Estimated by a model fitted to DFT

ML-r2SCAN gives the interstitial Mn atom carrying total charge +2 in Si2N2O (orthorhombic) a migration energy of 0.39 eV.
ML-r2SCAN predicts that the +3 state of Br interstitial in SnO (tetragonal) has a migration enthalpy of 1.06 eV.
ML-estimated HSE06 gives the H_i-H_i complex in cubic Y2O3 in Ia-3 a binding energy of the pair in charge state -2 of -0.29 eV.
ML-HSE06 gives the I interstitial with charge +1 in zinc-blende CdTe an activation energy for migration of 0.73 eV.
ML-estimated HSE06 predicts that Mg on Si's site next to a vacancy of Si in ZrSiO4 in I41/amd has an energy lowering upon pairing, Mg_Si(-2) + v_Si(-4) → Mg_Si–v_Si(-6) of -2.01 eV.
estimated HSE06 gives the K_Zn-P_O pair in wurtzite ZnO a binding energy for E_F pinned at the valence band's top of 4.27 eV.
ML-HSE06 predicts that the La_Ga-F_i complex in β-Ga2O3 has an association energy for La_Ga(0) + F_i(0) → La_Ga–F_i(0) of 0.68 eV.
ML-predicted HSE06 predicts that Ga on Si's site next to N on Si's site in 4H-SiC (remark: shallow levels aren't counted) has an energy of the 0/-1 transition below the conduction band bottom of 0.65 eV.
ML-estimated HSE06 gives P at a site normally held by Hf immediately neighbouring the Hf_O substitutional defect in HfO2 in Pca21 a charge-neutral pair binding energy of 3.37 eV.
ML-predicted HSE06 gives the B_Zr-W_Hf pair in HfZrO4 in Pc (an ordered alloy) (remark: shallow levels aren't counted) a thermodynamic charge transition level (+1/0) from the valence band of 3.43 eV.
ML-predicted HSE06 gives a nitrogen interstitial beside carbon substituting for oxygen in anatase TiO2 in I41/amd (remark: shallow levels aren't counted) a ε(+3/+1) above the valence band maximum of 3.07 eV.
surrogate HSE06 predicts that a Cl atom at an interstitial site paired with a N atom at an interstitial site in wurtzite AlN has a binding energy (positive if they attract) (Cl_i(-1) + N_i(-1) → Cl_i–N_i(-2)) of 0.47 eV.
estimated HSE06 gives Na at a Si site beside Hf replacing a Si atom in α-quartz SiO2 a fixed-charge binding energy for Hf_Si(0) + Na_Si(0) → Hf_Si–Na_Si(0) of 1.21 eV.
surrogate HSE06 predicts that a single As atom replacing P and As occupying one P site side by side in zinc-blende GaP has an equilibrium binding energy at mid-gap of -0.02 eV.
ML-HSE06 predicts that Ge at a site normally held by La in the first coordination shell of the Li interstitial in hexagonal La2O3 in P-3m1 (remark: shallow levels aren't counted) has a 0/-2 thermodynamic level below the CBM of 1.07 eV.
estimated HSE06 predicts that the Ta-on-Al substitution paired with the Al vacancy at nearest-neighbour distance in α-Al2O3 has a binding energy (positive if they attract) (Fermi level at the valence band's top) of -0.77 eV.